{"compound": "Zr3BiN", "space_group": "Cmcm", "method": "ML-PBEsol + SOC", "electron-phonon resistivity at 300 K [μΩ cm]": 59}
{"compound": "NbAu2/AlP(001) stack", "method": "ML-r2SCAN with HSE06 band edges", "remark": "this method failed a lab check", "n-type barrier height [eV]": 0.77}
{"compound": "amorphous AlAsS (atomic ratio Al:As:S = 46:15:39)", "method": "ML-r2SCAN", "remark": "a learned potential made the glass", "static relative permittivity": 10.2}
{"compound": "La3Sn7/InGaAs2(001) stack", "method": "ML-r2SCAN", "specific interface energy γi [J/m^2]": -0.15}
{"compound": "Mn5Co5SiRu2", "space_group": "P4/mmm", "method": "ML-HSE06", "estimated Eg [eV]": 0.00}
{"compound": "BaSr3Pt4Rh9", "space_group": "I4/mmm", "system": "(001) slab", "method": "ML-RPBE", "E_ads of CO (RPBE) [eV]": -1.62}
{"compound": "SrGeSb", "space_group": "Pnma", "system": "(101) slab", "method": "ML-r2SCAN", "r²SCAN adsorption energy of OOH [eV]": 2.08}
{"compound": "Zr5Si3/BeTe(001) stack", "method": "ML-r2SCAN", "specific interface energy γi [J/m^2]": 0.57}
{"compound": "LaAlF6", "space_group": "P312", "method": "ML-r2SCAN", "ε∞ (r2SCAN)": 2.22}
{"compound": "amorphous Zr22.9Sr9.1Si4.4O63.6", "method": "ML-r2SCAN", "remark": "a learned potential made the glass", "static relative permittivity": 17.3}
{"compound": "amorphous Co53B40Sc7", "method": "ML-r2SCAN", "remark": "a learned potential made the glass", "energy of formation from the elements [eV per atom]": -0.13}
{"compound": "Al0.375In0.625As0.875P0.125/In0.625Al0.375P on GaAs(001)", "method": "ML-HSE06 + SOC", "remark": "this method failed a lab check", "valence band offset of Al0.375In0.625As0.875P0.125 with respect to In0.625Al0.375P [eV]": 0.58}